Within ML-r2SCAN+rVV10 with HSE06 band edges, Cmcm ZrSi2(001) on P42/mnm GeO2(110) (remark: this method failed a lab check) is found to have an electron injection barrier of 0.23 eV. Within ML-r2SCAN+rVV10 with HSE06 band edges, Pm-3m ZrRh3(110) on I-43d Bi4Ge3O12(110) (remark: this method failed a lab check) is found to have an electron injection barrier of 1.85 eV.